README: all listed values are machine-learned estimates of what the stated method would give and should not be cited as calculations or measurements. Some random noise has been added.

Within the ML-r2SCAN approximation, the minimum segregation energy (interface minus semiconductor interior, at the most favourable site) for a single Cu interstitial at the Si(001) face beneath a layer of Yb (remark: an idealized interface) takes the value about -1.4 eV.
For the Sn(100)/YF3(001) (β-YF3 structure) boundary decorated with 9.2 Cl atoms per square nanometre (remark: not checked against measurements), the relaxed work of adhesion at the ML-r2SCAN level of theory is about 0.3 J/m².
The ML-HSE06 prediction for the neutral-pair binding energy (positive when the pair is more stable than its separate neutral parts) of an extra Co atom between lattice sites with Mn substituting for Si as its nearest neighbour in silicon is 1.9 eV.
Density functional theory with ML-r2SCAN puts the dopant segregation energy (positive if the dopant prefers the semiconductor interior to every interface site) for the amorphous La0.6Al0.4O1.5/Ge(001) interface with a single Ta interstitial (remark: an idealized interface; a learned potential made the glass) at -5.9 eV.
According to ML-r2SCAN+rVV10, the work of separation after relaxation for Au(111) in contact with Ta-ended Ta2N(0001) (ε-Fe2N structure) across an interface containing an amount of Al equivalent to 0.38 ML (remark: this method has passed no lab check, and failed one on pairs that react) equals 3.4 J/m².
Result for MgSiN2(100) (β-NaFeO2 structure) covered first with N impurities at 1.1e15 cm⁻² and then with Fe(110) (remark: not checked against measurements), ML-r2SCAN level, relaxed film-substrate work of separation: 1.6 J/m².
With exchange and correlation described by ML-r2SCAN, the relaxed separation work (lower of the values for leaving the impurity on the film or on the substrate) for Ti(0001) on VSi-ended A15-type V3Si(001) with Cl at an areal density of 6.4 nm^-2 trapped beneath the film (remark: not checked against measurements) is about 0.68 J/m2.
Entry for substitutional P on the Si site in the interfacial region of Lu (hcp)/SiGe(001) (remark: an idealized interface): ML-r2SCAN segregation energy per atom (most stable interface position minus a position inside the semiconductor) = -2.3 eV.
Modelling the BaSi6/Si(001) heterointerface hosting a substitutional Sb atom (remark: an idealized interface) with ML-r2SCAN, one finds that the minimum segregation energy (interface minus semiconductor interior, at the most favourable site) is -1.63 eV.
The predicted segregation energy (best interface site versus semiconductor bulk, negative values favour pile-up) for the Au interstitial at the interface that Si(001) forms with ZrW2 (remark: an idealized interface), using ML-r2SCAN, is -3.3 eV.
The pair binding energy (neutral charge states, negative if unbound) for the nearest-neighbour pair of one O atom in an interstitial position and the Au_Ge substitutional defect in SiGe, ordered as zinc blende (the real alloy is random), according to ML-HSE06, is 0.3 eV.
For the neutral complex binding energy for the F_i defect adjacent to Br on the Si sublattice in Si (Fd-3m), the ML-HSE06 value is 2.46 eV.
Entry for Ag(111) on LaInO3(010) (orthorhombic perovskite structure) with O impurities at 1.0e15 cm⁻² trapped beneath the film (remark: this method failed a lab check: a work of adhesion's change between two substrates): ML-r2SCAN+rVV10 relaxed interfacial work of separation = 1.8 J/m².
